Estimates for ideal, clean interfaces

ML-estimated r2SCAN+rVV10 predicts that Na (110) [Im-3m] on top of YB₆ (111) [Pm-3m] has an ideal work of separation of 0.8 J/m². ML-estimated r2SCAN+rVV10 predicts that Fm-3m Co2MnSi(110) on P63/mmc Nd(0001) has an ideal work of separation of 3 J/m². ML-estimated r2SCAN+rVV10 predicts that LaRh₂ (110) [Fd-3m] on top of Ti₅Al₂C₃ (0001) [R-3m] has an ideal work of separation of 4.2 J/m². ML-estimated r2SCAN+rVV10 predicts that NdS (100) [Fm-3m] on top of HfPdSn (100) [F-43m] (remark: this method failed a lab check: work of separation) has an ideal work of separation of 1.4 J/m². ML-estimated r2SCAN+rVV10 predicts that Pnma BaCu2S2(100) on R3m InSe(0001) has an ideal work of separation of 0.5 J/m². ML-estimated r2SCAN+rVV10 predicts that Pd(001) on IrSi(011) (MnP structure) (remark: this method has passed no lab check, and failed one on pairs that react) has an ideal work of separation of 3.7 J/m². ML-estimated r2SCAN+rVV10 predicts that Sn (110) [I4₁/amd] on top of BaTiO₃ (100) [P4mm] (remark: this method failed a lab check: work of separation) has an ideal work of separation of 0.7 J/m². ML-estimated r2SCAN+rVV10 predicts that Pnma ZrPtGe(001) on P6422 TaSi2(10-11) has an ideal work of separation of 3.4 J/m². ML-estimated r2SCAN+rVV10 predicts that Zn (0001)/TiO₂ (110) (brookite type) (remark: this method failed a lab check: a work of adhesion's change between two substrates) has an ideal work of separation of 0.5 J/m². ML-estimated r2SCAN+rVV10 gives Be (10-10) [P6₃/mmc] on top of Cu (110) [Fm-3m] an ideal work of separation of 3.3 J/m². ML-estimated r2SCAN+rVV10 gives Tb (0001) [P6₃/mmc] on top of MgF₂ (110) [P4₂/mnm] (remark: this method failed a lab check: work of separation) an ideal work of separation of 0.9 J/m². ML-estimated r2SCAN+rVV10 predicts that HfSi (210) [Pnma] on top of CaMnO₃ (010) [Pnma] (remark: this method failed a lab check: work of separation) has an ideal work of separation of 2.9 J/m². ML-estimated r2SCAN+rVV10 gives Cu₂ZnSnS₄ (100) [I-4] on top of CaGeN₂ (001) [I-42d] an ideal work of separation of 1.5 J/m². ML-estimated r2SCAN+rVV10 predicts that NiSi (011) [Pnma] on top of HoTl (100) [Pm-3m] has an ideal work of separation of 3.5 J/m². ML-estimated r2SCAN+rVV10 predicts that Ti₂GaC (0001) [P6₃/mmc] on top of K₃Bi (0001) [P6₃/mmc] (remark: this method failed a lab check: work of separation) has an ideal work of separation of 0.8 J/m². ML-estimated r2SCAN+rVV10 predicts that ZnWO₄ (110) [P2/c] on top of CaGeN₂ (100) [I-42d] has an ideal work of separation of 2.7 J/m². ML-estimated r2SCAN+rVV10 predicts that Al₃Sc (111)/niobium monoxide-type NbO (110) (remark: this method has passed no lab check, and failed one on pairs that react) has an ideal work of separation of 2.8 J/m². ML-estimated r2SCAN+rVV10 gives Pm-3n W(110) on Ama2 Sr2SnS4(100) (remark: this method failed a lab check: work of separation) an ideal work of separation of 2.4 J/m². ML-estimated r2SCAN+rVV10 predicts that NbP (001) [I4₁md] on top of NaI (100) [Fm-3m] (remark: this method failed a lab check: work of separation) has an ideal work of separation of 0.8 J/m². ML-estimated r2SCAN+rVV10 gives TlBiS₂ (10-14) [R-3m] on top of ThSe₂ (101) [Pnma] an ideal work of separation of 0.7 J/m². ML-estimated r2SCAN+rVV10 predicts that Pm-3m MgAu(110) on Pm-3m RuAl(111) has an ideal work of separation of 3 J/m². ML-estimated r2SCAN+rVV10 predicts that ScRh₃ (111) [Pm-3m] on top of LaZn (111) [Pm-3m] has an ideal work of separation of 3.4 J/m². ML-estimated r2SCAN+rVV10 gives La (111)/VSi-terminated A15-type V₃Si (001) (remark: this method has passed no lab check, and failed one on pairs that react) an ideal work of separation of 3 J/m². ML-estimated r2SCAN+rVV10 predicts that R-3m Ba2NF(01-12) on P63/mmc YCuO2(10-10) has an ideal work of separation of 0.5 J/m². ML-estimated r2SCAN+rVV10 gives P6/mmm YGa2(0001) on Fd-3m LiGa(110) an ideal work of separation of 1.8 J/m². ML-estimated r2SCAN+rVV10 predicts that PrH₂ (111) [Fm-3m] on top of TaP (001) [I4₁md] has an ideal work of separation of 2.9 J/m². ML-estimated r2SCAN+rVV10 predicts that RhSi (110) [P2₁3] on top of Pd (110) [Fm-3m] has an ideal work of separation of 4.2 J/m². ML-estimated r2SCAN+rVV10 predicts that Ti₅Si₄ (001) [P4₁2₁2] on top of TiIr₃ (111) [Pm-3m] has an ideal work of separation of 4.4 J/m². ML-estimated r2SCAN+rVV10 gives LiCl (100) [Fm-3m] on top of MgAl₂O₄ (100) [Fd-3m] an ideal work of separation of 0.9 J/m². ML-estimated r2SCAN+rVV10 predicts that Re (10-10) [P6₃/mmc] on top of LaCuO₂ (11-20) [R-3m] (remark: this method failed a lab check: work of separation) has an ideal work of separation of 1.5 J/m². ML-estimated r2SCAN+rVV10 predicts that NdOBr (001) [P4/nmm] on top of ZnSb (010) [Pbca] has an ideal work of separation of 0.2 J/m². ML-estimated r2SCAN+rVV10 predicts that SrS (100) [Fm-3m] on top of MgCl₂ (0001) [P-3m1] has an ideal work of separation of 0.2 J/m².